Crystal	Functional	Remark	EWF [eV]
crystalline Ni₃Zr in contact with a-ZrO₂, with 2 O/nm² at the interface	ML-r2SCAN	a learned potential made the glass; this method failed a lab check	3.85
Co3Si on amorphous ZrO2	ML-r2SCAN	a learned potential made the glass; this method failed a lab check	4.33
BeBa on amorphous SiO2	ML-r2SCAN	a learned potential made the glass; this method failed a lab check	2.80
NbRe in contact with a-ZrO₂	ML-r2SCAN	a learned potential made the glass; this method failed a lab check	3.96
Al₃Zr in contact with a-HfO₂, with 2 O/nm² at the interface	ML-r2SCAN	a learned potential made the glass; this method failed a lab check	3.59
Ba3Ru on amorphous HfO2	ML-r2SCAN	a learned potential made the glass; this method failed a lab check	3.24
crystalline MoTa in contact with a-HfO₂	ML-r2SCAN	a learned potential made the glass; this method failed a lab check	3.89
Ca₃Ru in contact with a-HfO₂	ML-r2SCAN	a learned potential made the glass; this method failed a lab check	3.25
largely disordered Sb₃Al in contact with a-ZrO₂	ML-r2SCAN	a learned potential made the glass; this method failed a lab check	3.89
crystalline MoScN₂ in contact with a-ZrO₂, with 2 O/nm² at the interface	ML-r2SCAN	a learned potential made the glass; this method failed a lab check	4.47
crystalline W3Mg on amorphous ZrO2 with 4.5 O/nm² between them	ML-r2SCAN	a learned potential made the glass; this method failed a lab check	3.87
SnV on amorphous Al2O3 with 7 O/nm² between them	ML-r2SCAN	a learned potential made the glass; this method failed a lab check	4.83